Task: estimate the ML-r²SCAN+rVV10 result for Cu3Au(111) on HfSiO4(100) (zircon structure) (remark: this method failed a lab check).
Answer: separation work 0.78 J/m2

Task: estimate the ML-r²SCAN+rVV10 result for a-Si–Ti–O (30 at.% Si, 3.3 at.% Ti and 66.7 at.% O) (remark: a learned potential made the glass).
Answer: gravimetric density 2.29 g/cm³

Q: What does ML-r²SCAN+rVV10 give for Sc(0001) on top of Ti-terminated Ti2AlN(0001) (remark: this method failed a lab check)?
A: The separation work is 3.62 J/m2.

Task: estimate the ML-DFT-r2SCAN result for LuPO4 (space group Pm).
Answer: mean linear CTE at 300 K 5.2 10⁻⁶/K

Q: What does ML-r²SCAN+rVV10 with HSE06 band edges give for Fm-3m CaTe(100) on F-43m AlP(110)?
A: The ΔEv (CaTe relative to AlP) is 0.74 eV.

Task: estimate the ML-r²SCAN+rVV10 result for glassy (P2O5)0.32(SnO2)0.4(In2O3)0.152(Ga2O3)0.128 (remark: a learned potential made the glass).
Answer: ΔEf -2.10 eV atom⁻¹

Q: What does an ML model of a dielectric-dependent hybrid+SOC give for the PbZrO3/BiInO3 heterojunction (substrate: PbHfO3(001)) (remark: this method failed a lab check)?
A: The ΔEv (PbZrO3 relative to BiInO3) is 0.07 eV.

Task: estimate the ML-r²SCAN+rVV10 with HSE06 band edges result for a TaO2(110) contact to SnF4(001) (remark: this method failed a lab check).
Answer: barrier height ΦBn 0.09 eV